HfZn14Al (space group Amm2, No. 38) by ML-r²SCAN -> spectral width of the hyperbolic regime 0.000 eV
GeNiSi3 (space group Cmmm, No. 65) by ML-r²SCAN -> elastic constant C12 74 GPa